Estimates, from a fitted model

Each compound, then its ML-estimated thermal conductivity [W/(cm K)]
BaMg5Sb4, 0.0223
Hg0.22Ca0.78SnO3, 0.0271
Er2Zr2O7, 0.0189
K4Rb3Y3Te12S10, 0.0092
Zr0.2Lu0.8Ru, 0.67
NbTe (niobium monotelluride), 0.147
Sr2Te2Au2O9, 0.0223
Tl3NbS4 (I-43m, no. 217), 0.00433
CuH2, 0.059
Ni0.44Mg0.56O, 0.149
K2EuGe4GaO12, 0.0256
SrSm2S4, 0.0166
KAg5Te3, 0.00210
Pr0.97Gd0.03Zn2, 0.094
CuPdIrSe4, 0.0259
Sb0.2In1.8S3 (I41/amd, no. 141), 0.0125
Ag3Bi7Se12, 0.0059
Ba3Y4O9 (R3), 0.0193
Pb0.4Ge0.6S, 0.0077
Ho6SrTe2, 0.0347
NiSiN1.92Br0.08Yb0.02O0.03 (Pna21, no. 33), 0.133
Co(ClO3)2, 0.0228
RbFe5O8, 0.0494
LiY0.8Lu0.2F4, 0.0451